Output of a DFT surrogate (not first-principles results):

InAs<sub>0.75</sub>Sb<sub>0.25</sub>/ZnTe heterostructure on GaSb(110) | ML-HSE06 + spin-orbit coupling (remark: this method failed a lab check) | valence band offset E<sub>v</sub>(InAs<sub>0.75</sub>Sb<sub>0.25</sub>) − E<sub>v</sub>(ZnTe): 0.43 eV
InAs<sub>0.9375</sub>Sb<sub>0.0625</sub>/AlAs<sub>0.0625</sub>Sb<sub>0.9375</sub> heterostructure on InP(001) | ML-HSE06 + spin-orbit coupling (remark: this method failed a lab check) | valence band offset E<sub>v</sub>(InAs<sub>0.9375</sub>Sb<sub>0.0625</sub>) − E<sub>v</sub>(AlAs<sub>0.0625</sub>Sb<sub>0.9375</sub>): -0.17 eV
Ge/Si<sub>0.40625</sub>Ge<sub>0.59375</sub> heterostructure on Si<sub>0.5625</sub>Ge<sub>0.4375</sub>(001) | ML-HSE06 + spin-orbit coupling (remark: this method failed a lab check) | valence band offset E<sub>v</sub>(Ge) − E<sub>v</sub>(Si<sub>0.40625</sub>Ge<sub>0.59375</sub>): 0.44 eV
Al<sub>0.25</sub>Ga<sub>0.75</sub>As/Al<sub>0.375</sub>Ga<sub>0.625</sub>As<sub>0.1875</sub>Sb<sub>0.8125</sub> heterostructure on Hg<sub>0.1875</sub>Mg<sub>0.8125</sub>S(001) | ML-HSE06 + spin-orbit coupling (remark: this method failed a lab check) | valence band offset E<sub>v</sub>(Al<sub>0.25</sub>Ga<sub>0.75</sub>As) − E<sub>v</sub>(Al<sub>0.375</sub>Ga<sub>0.625</sub>As<sub>0.1875</sub>Sb<sub>0.8125</sub>): -0.89 eV
In<sub>0.25</sub>Al<sub>0.4375</sub>Ga<sub>0.3125</sub>As/In<sub>0.625</sub>Ga<sub>0.375</sub>P heterostructure on GaP<sub>0.25</sub>Sb<sub>0.75</sub>(110) | ML-HSE06 + spin-orbit coupling (remark: this method failed a lab check) | valence band offset E<sub>v</sub>(In<sub>0.25</sub>Al<sub>0.4375</sub>Ga<sub>0.3125</sub>As) − E<sub>v</sub>(In<sub>0.625</sub>Ga<sub>0.375</sub>P): 0.17 eV
In0.5Al0.1875Ga0.3125As/Ge on GaAs(001) | ML-HSE06 + spin-orbit coupling (remark: this method failed a lab check) | valence band offset E<sub>v</sub>(In<sub>0.5</sub>Al<sub>0.1875</sub>Ga<sub>0.3125</sub>As) − E<sub>v</sub>(Ge): -0.49 eV
Al<sub>0.75</sub>Ga<sub>0.25</sub>As/AlAs heterostructure on GaAs(110) | ML-HSE06 + spin-orbit coupling (remark: this method failed a lab check) | valence band offset E<sub>v</sub>(Al<sub>0.75</sub>Ga<sub>0.25</sub>As) − E<sub>v</sub>(AlAs): 0.15 eV
Si0.03125Ge0.96875/Si0.5Ge0.5 on Si0.21875Ge0.78125(110) | ML-HSE06 + spin-orbit coupling (remark: this method failed a lab check) | valence band offset E<sub>v</sub>(Si<sub>0.03125</sub>Ge<sub>0.96875</sub>) − E<sub>v</sub>(Si<sub>0.5</sub>Ge<sub>0.5</sub>): 0.39 eV
In<sub>0.625</sub>Al<sub>0.0625</sub>Ga<sub>0.3125</sub>As/In<sub>0.5</sub>Al<sub>0.5</sub>As<sub>0.5625</sub>Sb<sub>0.4375</sub> heterostructure on InP(001) | ML-HSE06 + spin-orbit coupling (remark: this method failed a lab check) | valence band offset E<sub>v</sub>(In<sub>0.625</sub>Al<sub>0.0625</sub>Ga<sub>0.3125</sub>As) − E<sub>v</sub>(In<sub>0.5</sub>Al<sub>0.5</sub>As<sub>0.5625</sub>Sb<sub>0.4375</sub>): -0.31 eV
MgS<sub>0.9375</sub>Se<sub>0.0625</sub>/In<sub>0.25</sub>Al<sub>0.75</sub>P heterostructure on GaAs(001) | ML-HSE06 + spin-orbit coupling (remark: this method failed a lab check) | valence band offset E<sub>v</sub>(MgS<sub>0.9375</sub>Se<sub>0.0625</sub>) − E<sub>v</sub>(In<sub>0.25</sub>Al<sub>0.75</sub>P): -1.74 eV
AlAs<sub>0.8125</sub>Sb<sub>0.1875</sub>/In<sub>0.125</sub>Al<sub>0.875</sub>As<sub>0.1875</sub>Sb<sub>0.8125</sub> heterostructure on InP(001) | ML-HSE06 + spin-orbit coupling (remark: this method failed a lab check) | valence band offset E<sub>v</sub>(AlAs<sub>0.8125</sub>Sb<sub>0.1875</sub>) − E<sub>v</sub>(In<sub>0.125</sub>Al<sub>0.875</sub>As<sub>0.1875</sub>Sb<sub>0.8125</sub>): -0.62 eV
Si<sub>0.09375</sub>Ge<sub>0.90625</sub>/Si<sub>0.75</sub>Ge<sub>0.25</sub> heterostructure on GaAs(001) | ML-HSE06 + spin-orbit coupling (remark: this method failed a lab check) | valence band offset E<sub>v</sub>(Si<sub>0.09375</sub>Ge<sub>0.90625</sub>) − E<sub>v</sub>(Si<sub>0.75</sub>Ge<sub>0.25</sub>): 0.40 eV
AlAs0.9375Sb0.0625/In0.0625Ga0.9375As0.9375P0.0625 on Si0.5Ge0.5(001) | ML-HSE06 + spin-orbit coupling (remark: this method failed a lab check) | valence band offset E<sub>v</sub>(AlAs<sub>0.9375</sub>Sb<sub>0.0625</sub>) − E<sub>v</sub>(In<sub>0.0625</sub>Ga<sub>0.9375</sub>As<sub>0.9375</sub>P<sub>0.0625</sub>): -0.40 eV
InAs<sub>0.375</sub>P<sub>0.625</sub>/Al<sub>0.25</sub>Ga<sub>0.75</sub>As<sub>0.0625</sub>Sb<sub>0.9375</sub> heterostructure on AlSb(001) | ML-HSE06 + spin-orbit coupling (remark: this method failed a lab check) | valence band offset E<sub>v</sub>(InAs<sub>0.375</sub>P<sub>0.625</sub>) − E<sub>v</sub>(Al<sub>0.25</sub>Ga<sub>0.75</sub>As<sub>0.0625</sub>Sb<sub>0.9375</sub>): -0.54 eV
In0.1875Al0.8125As0.6875P0.3125/Al0.25Ga0.75As0.5625P0.4375 on GaAs(001) | ML-HSE06 + spin-orbit coupling (remark: this method failed a lab check) | valence band offset E<sub>v</sub>(In<sub>0.1875</sub>Al<sub>0.8125</sub>As<sub>0.6875</sub>P<sub>0.3125</sub>) − E<sub>v</sub>(Al<sub>0.25</sub>Ga<sub>0.75</sub>As<sub>0.5625</sub>P<sub>0.4375</sub>): -0.28 eV
InAs/Al<sub>0.5625</sub>Ga<sub>0.4375</sub>As<sub>0.125</sub>Sb<sub>0.875</sub> heterostructure on GaSb(001) | ML-HSE06 + spin-orbit coupling (remark: this method failed a lab check) | valence band offset E<sub>v</sub>(InAs) − E<sub>v</sub>(Al<sub>0.5625</sub>Ga<sub>0.4375</sub>As<sub>0.125</sub>Sb<sub>0.875</sub>): -0.31 eV
In0.75Al0.1875Ga0.0625As0.9375Sb0.0625/GaAs0.5Sb0.5 on GaSb(001) | ML-HSE06 + spin-orbit coupling (remark: this method failed a lab check) | valence band offset E<sub>v</sub>(In<sub>0.75</sub>Al<sub>0.1875</sub>Ga<sub>0.0625</sub>As<sub>0.9375</sub>Sb<sub>0.0625</sub>) − E<sub>v</sub>(GaAs<sub>0.5</sub>Sb<sub>0.5</sub>): -0.42 eV
GaAs/GaAs<sub>0.9375</sub>P<sub>0.0625</sub> heterostructure on In<sub>0.1875</sub>Ga<sub>0.8125</sub>As(001) | ML-HSE06 + spin-orbit coupling (remark: this method failed a lab check) | valence band offset E<sub>v</sub>(GaAs) − E<sub>v</sub>(GaAs<sub>0.9375</sub>P<sub>0.0625</sub>): 0.01 eV
Si0.15625Ge0.84375/Si0.6875Ge0.3125 on Si0.40625Ge0.59375(001) | ML-HSE06 + spin-orbit coupling (remark: this method failed a lab check) | valence band offset E<sub>v</sub>(Si<sub>0.15625</sub>Ge<sub>0.84375</sub>) − E<sub>v</sub>(Si<sub>0.6875</sub>Ge<sub>0.3125</sub>): 0.43 eV
In<sub>0.625</sub>Al<sub>0.375</sub>P/In<sub>0.3125</sub>Al<sub>0.5</sub>Ga<sub>0.1875</sub>P heterostructure on InP(001) | ML-HSE06 + spin-orbit coupling (remark: this method failed a lab check) | valence band offset E<sub>v</sub>(In<sub>0.625</sub>Al<sub>0.375</sub>P) − E<sub>v</sub>(In<sub>0.3125</sub>Al<sub>0.5</sub>Ga<sub>0.1875</sub>P): -0.08 eV
In<sub>0.9375</sub>Ga<sub>0.0625</sub>As/Al<sub>0.5</sub>Ga<sub>0.5</sub>As<sub>0.75</sub>P<sub>0.25</sub> heterostructure on InP(110) | ML-HSE06 + spin-orbit coupling (remark: this method failed a lab check) | valence band offset E<sub>v</sub>(In<sub>0.9375</sub>Ga<sub>0.0625</sub>As) − E<sub>v</sub>(Al<sub>0.5</sub>Ga<sub>0.5</sub>As<sub>0.75</sub>P<sub>0.25</sub>): 0.35 eV
AlAs<sub>0.4375</sub>Sb<sub>0.5625</sub>/In<sub>0.5</sub>Al<sub>0.25</sub>Ga<sub>0.25</sub>P heterostructure on Al<sub>0.9375</sub>Ga<sub>0.0625</sub>As(001) | ML-HSE06 + spin-orbit coupling (remark: this method failed a lab check) | valence band offset E<sub>v</sub>(AlAs<sub>0.4375</sub>Sb<sub>0.5625</sub>) − E<sub>v</sub>(In<sub>0.5</sub>Al<sub>0.25</sub>Ga<sub>0.25</sub>P): 0.92 eV
In<sub>0.4375</sub>Ga<sub>0.5625</sub>As<sub>0.4375</sub>Sb<sub>0.5625</sub>/In<sub>0.5</sub>Ga<sub>0.5</sub>As heterostructure on InP(001) | ML-HSE06 + spin-orbit coupling (remark: this method failed a lab check) | valence band offset E<sub>v</sub>(In<sub>0.4375</sub>Ga<sub>0.5625</sub>As<sub>0.4375</sub>Sb<sub>0.5625</sub>) − E<sub>v</sub>(In<sub>0.5</sub>Ga<sub>0.5</sub>As): 0.61 eV
InAs<sub>0.8125</sub>P<sub>0.1875</sub>/In<sub>0.625</sub>Al<sub>0.125</sub>Ga<sub>0.25</sub>As heterostructure on InAs(110) | ML-HSE06 + spin-orbit coupling (remark: this method failed a lab check) | valence band offset E<sub>v</sub>(InAs<sub>0.8125</sub>P<sub>0.1875</sub>) − E<sub>v</sub>(In<sub>0.625</sub>Al<sub>0.125</sub>Ga<sub>0.25</sub>As): -0.09 eV
In<sub>0.25</sub>Ga<sub>0.75</sub>As/In<sub>0.125</sub>Al<sub>0.375</sub>Ga<sub>0.5</sub>Sb heterostructure on InAs(001) | ML-HSE06 + spin-orbit coupling (remark: this method failed a lab check) | valence band offset E<sub>v</sub>(In<sub>0.25</sub>Ga<sub>0.75</sub>As) − E<sub>v</sub>(In<sub>0.125</sub>Al<sub>0.375</sub>Ga<sub>0.5</sub>Sb): -0.26 eV
In<sub>0.1875</sub>Ga<sub>0.8125</sub>Sb/Hg<sub>0.4375</sub>Zn<sub>0.125</sub>Mg<sub>0.4375</sub>Se heterostructure on AlAs<sub>0.25</sub>Sb<sub>0.75</sub>(001) | ML-HSE06 + spin-orbit coupling (remark: this method failed a lab check) | valence band offset E<sub>v</sub>(In<sub>0.1875</sub>Ga<sub>0.8125</sub>Sb) − E<sub>v</sub>(Hg<sub>0.4375</sub>Zn<sub>0.125</sub>Mg<sub>0.4375</sub>Se): 1.51 eV
GaAs<sub>0.9375</sub>Sb<sub>0.0625</sub>/In<sub>0.375</sub>Ga<sub>0.625</sub>As heterostructure on Ge(110) | ML-HSE06 + spin-orbit coupling (remark: this method failed a lab check) | valence band offset E<sub>v</sub>(GaAs<sub>0.9375</sub>Sb<sub>0.0625</sub>) − E<sub>v</sub>(In<sub>0.375</sub>Ga<sub>0.625</sub>As): -0.08 eV
Zn<sub>0.625</sub>Cd<sub>0.375</sub>S<sub>0.5</sub>Se<sub>0.5</sub>/In<sub>0.125</sub>Al<sub>0.5</sub>Ga<sub>0.375</sub>As heterostructure on Al<sub>0.0625</sub>Ga<sub>0.9375</sub>As(001) | ML-HSE06 + spin-orbit coupling (remark: this method failed a lab check) | valence band offset E<sub>v</sub>(Zn<sub>0.625</sub>Cd<sub>0.375</sub>S<sub>0.5</sub>Se<sub>0.5</sub>) − E<sub>v</sub>(In<sub>0.125</sub>Al<sub>0.5</sub>Ga<sub>0.375</sub>As): -0.93 eV
Ge/Al<sub>0.0625</sub>Ga<sub>0.9375</sub>As heterostructure on GaAs(001) | ML-HSE06 + spin-orbit coupling (remark: this method failed a lab check) | valence band offset E<sub>v</sub>(Ge) − E<sub>v</sub>(Al<sub>0.0625</sub>Ga<sub>0.9375</sub>As): 0.61 eV
In<sub>0.3125</sub>Ga<sub>0.6875</sub>As<sub>0.3125</sub>Sb<sub>0.6875</sub>/In<sub>0.4375</sub>Al<sub>0.375</sub>Ga<sub>0.1875</sub>As<sub>0.75</sub>Sb<sub>0.25</sub> heterostructure on In<sub>0.0625</sub>Ga<sub>0.9375</sub>Sb(001) | ML-HSE06 + spin-orbit coupling (remark: this method failed a lab check) | valence band offset E<sub>v</sub>(In<sub>0.3125</sub>Ga<sub>0.6875</sub>As<sub>0.3125</sub>Sb<sub>0.6875</sub>) − E<sub>v</sub>(In<sub>0.4375</sub>Al<sub>0.375</sub>Ga<sub>0.1875</sub>As<sub>0.75</sub>Sb<sub>0.25</sub>): 0.32 eV
In<sub>0.6875</sub>Ga<sub>0.3125</sub>As/In<sub>0.5</sub>Al<sub>0.5</sub>P heterostructure on InP(001) | ML-HSE06 + spin-orbit coupling (remark: this method failed a lab check) | valence band offset E<sub>v</sub>(In<sub>0.6875</sub>Ga<sub>0.3125</sub>As) − E<sub>v</sub>(In<sub>0.5</sub>Al<sub>0.5</sub>P): 0.59 eV
GaAs0.5Sb0.5/AlAs0.25Sb0.75 on InP(001) | ML-HSE06 + spin-orbit coupling (remark: this method failed a lab check) | valence band offset E<sub>v</sub>(GaAs<sub>0.5</sub>Sb<sub>0.5</sub>) − E<sub>v</sub>(AlAs<sub>0.25</sub>Sb<sub>0.75</sub>): 0.18 eV